Machine-learning estimates, not calculations

estimated HSE06 gives a complex of S on the Se site and a Mn atom at an interstitial site in 2H-WSe2 a binding energy at E_F = the valence band's top of -0.09 eV.
ML-HSE06 predicts that Re on Al's site next to a vacancy of O in theta-Al2O3 has a pair binding energy for a Fermi level at the conduction band's bottom of 1.65 eV.
surrogate HSE06 gives a single Sc atom replacing Ga adjacent to an empty As lattice site in zinc-blende GaAs in F-43m a binding energy (positive if they attract) (between neutral defects) of 0.71 eV.
ML-HSE06 predicts that interstitial Mn beside Y substituting for Mg in MgO in Fm-3m has a binding energy evaluated at the conduction band's bottom of 0.86 eV.
ML-predicted HSE06 gives Pd on Si's site next to interstitial O in diamond cubic Si in Fd-3m a binding energy when E_F lies at the valence band's top of 0.31 eV.
ML-predicted HSE06 gives the Al_Ga-Sb_Ga pair in alpha-GaN a binding energy (Fermi level at the conduction band's bottom) of -0.02 eV.
ML-HSE06 gives the Ca_Zr-Cu_i pair in monoclinic ZrO2 a defect-pair binding energy for Ca_Zr(0) + Cu_i(+2) → Ca_Zr–Cu_i(+2) of 0.37 eV.
estimated HSE06 gives Fe at an interstitial site in the first coordination shell of a single W atom replacing Al in wurtzite AlN an association energy for W_Al(+3) + Fe_i(+1) → W_Al–Fe_i(+4) of -1.55 eV.
ML-HSE06 gives Na on Si's site next to a vacancy of C in 4H-SiC a binding energy associated with Na_Si(-2) + v_C(0) → Na_Si–v_C(-2) of 3.98 eV.
ML-estimated HSE06 predicts that Be on Ti's site next to C on O's site in rutile TiO2 has a fixed-charge binding energy (q = -4) of -0.33 eV.
surrogate HSE06 predicts that Li on La's site next to P on La's site in rhombohedral LaAlO3 has a complex binding energy with E_F at the valence band's top of 0.51 eV.
ML-HSE06 predicts that an interstitial Li atom and an extra Cr atom between lattice sites side by side in cubic Sc2O3 in Ia-3 has an energy gain upon Cr_i(+1) + Li_i(+1) → Cr_i–Li_i(+2) of -0.12 eV.
surrogate HSE06 predicts that a complex of an I_O substitution and a Cu atom at an interstitial site in monoclinic HfO2 in P21/c has a binding energy of the -2 complex of 0.8 eV.
ML-HSE06 predicts that Re on the Sr site paired with Y on the Sr site in tetragonal SrTiO3 has a binding energy (positive if they attract) (Re_Sr(+4) + Y_Sr(+1) → Re_Sr–Y_Sr(+5)) of -0.1 eV.
ML-predicted HSE06 gives the 1NN complex of an extra Fe atom between lattice sites with the S-on-P substitution in ZB InP a binding energy (positive if they attract) (Fermi level at the conduction band's bottom) of 0.06 eV.
surrogate HSE06 predicts that S substituting for O beside substitutional S on the O sublattice in bixbyite In2O3 has a neutral binding energy of 0.21 eV.